Values estimated by a neural network for materials that may not exist (not calculations).

Calculations on Pnma Co2Si(001) on P63/mmc Al5C3N(0001) with ML-r²SCAN+rVV10 with HSE06 band edges (remark: this method failed a lab check) yield an electron Schottky barrier of 0.92 eV.
With ML-r²SCAN+rVV10 with HSE06 band edges, we obtain for P63/mmc Ta2AlC(0001) on I4/mmm Bi2O2Se(112), fit 2 (remark: this method failed a lab check) an electron Schottky barrier of -0.56 eV.
Calculations on ScNi$_{2}$(111)/ZnSiN$_{2}$(120), lattice match 2 with ML-r²SCAN+rVV10 with HSE06 band edges (remark: this method failed a lab check) yield an electron Schottky barrier of 2.18 eV.
Calculations on Pm-3m TmTl(100) on R-3m Al4C3(0001) with ML-r²SCAN+rVV10 with HSE06 band edges (remark: this method failed a lab check; 4f levels left out) yield an electron Schottky barrier of 0.42 eV.
Calculations on Pm-3m RuAl(110) on P-4m2 AlGaAs2(001) [zincblende (100)] with ML-r²SCAN+rVV10 with HSE06 band edges (remark: this method failed a lab check) yield an electron Schottky barrier of 0.99 eV.
With ML-r²SCAN+rVV10 with HSE06 band edges, we obtain for Pnnm Pd2B(101) on P63/mmc AgCoO2(10-12) (remark: this method failed a lab check) an electron Schottky barrier of 1.37 eV.
Calculations on Pt(111)/MgV$_{2}$O$_{6}$(10$\bar{1}$), lattice match 4 with ML-r²SCAN+rVV10 with HSE06 band edges (remark: this method failed a lab check) yield an electron Schottky barrier of 0.89 eV.
With ML-r²SCAN+rVV10 with HSE06 band edges, we obtain for Ru(10$\bar{1}$0)/TlBiS$_{2}$(10$\bar{1}$4) (remark: this method failed a lab check) an electron Schottky barrier of -0.32 eV.
With ML-r²SCAN+rVV10 with HSE06 band edges, we obtain for Ta$_{2}$N(10$\bar{1}$0)/CdCl$_{2}$(0001) (remark: this method failed a lab check) an electron Schottky barrier of 0.28 eV.
Calculations on Pd(111)/Sm$_{2}$O$_{2}$S(0001) with ML-r²SCAN+rVV10 with HSE06 band edges (remark: this method failed a lab check; 4f levels left out) yield an electron Schottky barrier of 2.13 eV.
Calculations on Mo$_{2}$B(001)/tetragonal BaTiO$_{3}$(100) with ML-r²SCAN+rVV10 with HSE06 band edges (remark: this method failed a lab check) yield an electron Schottky barrier of 0.27 eV.
With ML-r²SCAN+rVV10 with HSE06 band edges, we obtain for Au(111)/Ta$_{2}$O$_{5}$(111) (remark: this method failed a lab check) an electron Schottky barrier of 1.59 eV.
Calculations on NbAs(001)/cubic ZnS(110), lattice match 2 with ML-r²SCAN+rVV10 with HSE06 band edges (remark: this method failed a lab check) yield an electron Schottky barrier of 1.32 eV.
With ML-r²SCAN+rVV10 with HSE06 band edges, we obtain for Fm-3m DyH2(111) on F-43m CuI(110) (remark: this method failed a lab check; 4f levels left out) an electron Schottky barrier of 0.95 eV.
Calculations on Co$_{2}$MnSi(110)/BeF$_{2}$(10$\bar{1}$1) with ML-r²SCAN+rVV10 with HSE06 band edges (remark: this method failed a lab check) yield an electron Schottky barrier of 3.82 eV.
Calculations on I4/mmm TiAl3(112) on Pmc21 AlGaN2(100) [wurtzite (11-20)], fit 2 with ML-r²SCAN+rVV10 with HSE06 band edges (remark: this method failed a lab check) yield an electron Schottky barrier of 1.68 eV.
Calculations on Pt$_{2}$Si(112)/Ag$_{2}$SiO$_{3}$(001) with ML-r²SCAN+rVV10 with HSE06 band edges (remark: this method failed a lab check) yield an electron Schottky barrier of 0.73 eV.
Calculations on NbAs(001)/MgAl$_{2}$O$_{4}$(110) with ML-r²SCAN+rVV10 with HSE06 band edges (remark: this method failed a lab check) yield an electron Schottky barrier of 2.90 eV.
With ML-r²SCAN+rVV10 with HSE06 band edges, we obtain for MoP(10$\bar{1}$0)/NaCl(100), lattice match 2 (remark: this method failed a lab check) an electron Schottky barrier of 4.36 eV.
Calculations on Pbcn W2C(101) on I-42m Zr3GeO8(101) with ML-r²SCAN+rVV10 with HSE06 band edges (remark: this method failed a lab check) yield an electron Schottky barrier of 1.64 eV.
With ML-r²SCAN+rVV10 with HSE06 band edges, we obtain for WN(0001)/SrS$_{2}$(100) (remark: this method failed a lab check) an electron Schottky barrier of 1.74 eV.
With ML-r²SCAN+rVV10 with HSE06 band edges, we obtain for LaRh(010)/TiO$_{2}$(112) [I4$_{1}$/amd] (remark: this method failed a lab check) an electron Schottky barrier of 0.17 eV.
With ML-r²SCAN+rVV10 with HSE06 band edges, we obtain for FeNi$_{3}$(100)/Cu$_{2}$MgSiS$_{4}$(010) (remark: this method failed a lab check) an electron Schottky barrier of 1.72 eV.
With ML-r²SCAN+rVV10 with HSE06 band edges, we obtain for SrSn(001)/ScNbO$_{4}$(010), lattice match 4 (remark: this method failed a lab check) an electron Schottky barrier of 0.65 eV.
Calculations on Ag$_{3}$Sn(100)/BaSiO$_{3}$(001) with ML-r²SCAN+rVV10 with HSE06 band edges (remark: this method failed a lab check) yield an electron Schottky barrier of 2.80 eV.
With ML-r²SCAN+rVV10 with HSE06 band edges, we obtain for Li(111)/Li$_{2}$O(111) (remark: this method failed a lab check) an electron Schottky barrier of 2.37 eV.
With ML-r²SCAN+rVV10 with HSE06 band edges, we obtain for TiSi$_{2}$(010) [Cmcm]/MgCl$_{2}$(0001) (remark: this method failed a lab check) an electron Schottky barrier of 1.02 eV.
With ML-r²SCAN+rVV10 with HSE06 band edges, we obtain for FeAl$_{6}$(001)/HgF$_{2}$(110) (remark: this method failed a lab check) an electron Schottky barrier of -0.32 eV.
With ML-r²SCAN+rVV10 with HSE06 band edges, we obtain for Fm-3m Au(110) on I222 Ag2BaSnSe4(010) (remark: this method failed a lab check) an electron Schottky barrier of 0.78 eV.
Calculations on Ru(10$\bar{1}$0)/Gd$_{3}$NbO$_{7}$(010) with ML-r²SCAN+rVV10 with HSE06 band edges (remark: this method failed a lab check; 4f levels left out) yield an electron Schottky barrier of 1.81 eV.
With ML-r²SCAN+rVV10 with HSE06 band edges, we obtain for Nb(110)/MoO$_{3}$(100) (remark: this method failed a lab check) an electron Schottky barrier of 0.15 eV.
With ML-r²SCAN+rVV10 with HSE06 band edges, we obtain for Ir(100)/TeO$_{2}$(100) (remark: this method failed a lab check) an electron Schottky barrier of 2.27 eV.